Estimated by a model fitted to DFT

tetragonal Hf3Si2(100) deposited on cubic K2Se(111) / ML-predicted r2SCAN+rVV10 (remark: this method failed a lab check: work of separation) / work of separation 0.93 J/m^2
1T-PtTe2(0001) deposited on CsCl-type HoHg(111) / ML-predicted r2SCAN+rVV10 / work of separation 1.95 J/m^2
orthorhombic Pd3Te2(010) deposited on orthorhombic SrNbO3(010) / ML-predicted r2SCAN+rVV10 / work of separation 1.7 J/m^2
RuAl(110) on top of ThO2(110) / ML-predicted r2SCAN+rVV10 (remark: this method failed a lab check: a work of adhesion's change between two substrates) / work of separation 1.25 J/m^2
hexagonal Mo2GaC(10-12) deposited on hexagonal VB2(10-11) / ML-predicted r2SCAN+rVV10 / work of separation 2.84 J/m^2
P-3m1 TiTe2(0001) on C2/m Hf2Te(001) / ML-predicted r2SCAN+rVV10 / work of separation 0.71 J/m^2
P63/mmc Hf(10-10) on P6/mmm ScB2(11-20) / ML-predicted r2SCAN+rVV10 / work of separation 4.14 J/m^2
Fd-3m Bi2Ir2O7(111) on Fm-3m SrF2(111) / ML-predicted r2SCAN+rVV10 (remark: this method failed a lab check: work of separation) / work of separation 0.75 J/m^2
tetragonal AlInP2(001) [zincblende (100)] deposited on tetragonal HfO2(001) / ML-predicted r2SCAN+rVV10 / work of separation 0.54 J/m^2
orthorhombic Ru2Si(010) deposited on orthorhombic GeS(001) / ML-predicted r2SCAN+rVV10 (remark: this method failed a lab check: work of separation) / work of separation 1.81 J/m^2
NaCl-type LaBi(100) deposited on orthorhombic InPO4(011) / ML-predicted r2SCAN+rVV10 (remark: this method failed a lab check: work of separation) / work of separation 1.21 J/m^2
P63/mmc Ru(10-11) on P63/mcm Ta5N6(10-10) / ML-predicted r2SCAN+rVV10 / work of separation 5.04 J/m^2
V(110) on YF3(111) (β-YF3 structure) / ML-predicted r2SCAN+rVV10 (remark: this method failed a lab check: a work of adhesion's change between two substrates) / work of separation 1.14 J/m^2
hexagonal Co(0001) deposited on cubic NiMnSb(100) / ML-predicted r2SCAN+rVV10 / work of separation 3.58 J/m^2
AlB2-type YSi2(10-10) deposited on hexagonal Zr(10-10) / ML-predicted r2SCAN+rVV10 / work of separation 3.28 J/m^2
cubic HfC(100) deposited on spinel MgSc2S4(100) / ML-predicted r2SCAN+rVV10 (remark: this method failed a lab check: work of separation) / work of separation 0.85 J/m^2